Machine-learning estimates, not calculations

ML-predicted r2SCAN+rVV10 predicts that a film of Hf5Si3(0001) on CoSi2(111) has a work of separation per unit area of 3.81 J/m^2.
ML-predicted r2SCAN+rVV10 predicts that a film of YPt3(111) on tetragonal MoO2(101) has a work of separation per unit area of 2.65 J/m^2.
ML-predicted r2SCAN+rVV10 predicts that a film of Ti2GaC(0001) on Ti3InN(110) has a work of separation per unit area of 3.75 J/m^2.
ML-predicted r2SCAN+rVV10 predicts that a Cu(001) coating on LiNbO3(11−20) (remark: this method failed a lab check: a work of adhesion's change between two substrates) has an interface separation energy of 0.91 J/m^2.
ML-predicted r2SCAN+rVV10 gives a Pb(001) coating on NaF(001) (remark: this method failed a lab check: a work of adhesion's change between two substrates) an interface separation energy of 0.23 J/m^2.
ML-predicted r2SCAN+rVV10 gives a film of LuS(100) on Bi2SiO5(100) (remark: this method failed a lab check: work of separation) a work of separation per unit area of 2.86 J/m^2.
ML-predicted r2SCAN+rVV10 gives a film of CoPt(001) on ThIr5(0001) a work of separation per unit area of 5.37 J/m^2.
ML-predicted r2SCAN+rVV10 predicts that Fm-3m Pt(111) on Pm-3m Sr3SnO(100) has a work of separation per unit area of 2.73 J/m^2.
ML-predicted r2SCAN+rVV10 predicts that Fm-3m Rh2P(100) on Fm-3m CdO(100) (remark: this method failed a lab check: work of separation) has a work of separation per unit area of 1.88 J/m^2.
ML-predicted r2SCAN+rVV10 predicts that a film of BaNbO3(100) on LaSF(101) (remark: this method failed a lab check: work of separation) has a work of separation per unit area of 1.37 J/m^2.
ML-predicted r2SCAN+rVV10 predicts that a film of Ta2AlC(0001) on monoclinic MoO2(010) has a work of separation per unit area of 3.68 J/m^2.
ML-predicted r2SCAN+rVV10 gives a film of LaPt2(111) on HfRu(100) a work of separation per unit area of 3.45 J/m^2.
ML-predicted r2SCAN+rVV10 predicts that a film of CdTe(110) on cubic GaN(100) has a work of separation per unit area of 1.72 J/m^2.
ML-predicted r2SCAN+rVV10 gives a film of Mo3Ga(111) on LaOS(110) (remark: this method failed a lab check: work of separation) a work of separation per unit area of 2.52 J/m^2.
ML-predicted r2SCAN+rVV10 predicts that an Al(111) coating on Ta-terminated ε-TaN-type TaN(0001) (remark: this method has passed no lab check, and failed one on pairs that react) has an interface separation energy of 4.52 J/m^2.
ML-predicted r2SCAN+rVV10 gives a film of Ti3O(0001) on Te(10-10) (remark: this method failed a lab check: work of separation) a work of separation per unit area of 3.15 J/m^2.
ML-predicted r2SCAN+rVV10 predicts that a film of TiIr3(100) on Hf5Ge3(10-10) has a work of separation per unit area of 5.73 J/m^2.
ML-predicted r2SCAN+rVV10 gives a film of CuSe2(001) on Os(10-11) a work of separation per unit area of 3.38 J/m^2.
ML-predicted r2SCAN+rVV10 predicts that a film of PdSe2(001) on BaMg2Sb2(0001) has a work of separation per unit area of 0.57 J/m^2.
ML-predicted r2SCAN+rVV10 predicts that a film of Mo(110) on KErTe2(11-20) (remark: this method failed a lab check: work of separation) has a work of separation per unit area of 1.62 J/m^2.
ML-predicted r2SCAN+rVV10 gives Cmcm CaAg(010) on P6/mmm LaGa2(10-11) a work of separation per unit area of 1.46 J/m^2.
ML-predicted r2SCAN+rVV10 gives a film of KO(110) on SnO2(110) a work of separation per unit area of 1.56 J/m^2.
ML-predicted r2SCAN+rVV10 gives a film of Pd7Se2(10-1) on BiOBr(001) (remark: this method failed a lab check: work of separation) a work of separation per unit area of 0.57 J/m^2.
ML-predicted r2SCAN+rVV10 predicts that a film of PaAs(100) on LaTe(100) has a work of separation per unit area of 1.04 J/m^2.
ML-predicted r2SCAN+rVV10 gives a film of MgAg(110) on Mo2N(100) a work of separation per unit area of 2.22 J/m^2.
ML-predicted r2SCAN+rVV10 gives a film of LaCd(110) on Cu(100) a work of separation per unit area of 2.43 J/m^2.
ML-predicted r2SCAN+rVV10 predicts that P63/mmc Ti2GaN(0001) on P63/mmc Ta3AlC2(0001) has a work of separation per unit area of 5.77 J/m^2.
ML-predicted r2SCAN+rVV10 gives a film of TlCl(110) on ScVO4(101) a work of separation per unit area of 0.84 J/m^2.
ML-predicted r2SCAN+rVV10 gives a film of SrTl(100) on Co2Al9(001) a work of separation per unit area of 1.87 J/m^2.
ML-predicted r2SCAN+rVV10 predicts that a film of SrMg(100) on Ta2Se(001) has a work of separation per unit area of 1.01 J/m^2.
ML-predicted r2SCAN+rVV10 gives a film of Ir2Si(010) on LuS(100) a work of separation per unit area of 3.09 J/m^2.
ML-predicted r2SCAN+rVV10 gives Fm-3m Th(111) on I4/mcm CoSn2(100) a work of separation per unit area of 2.61 J/m^2.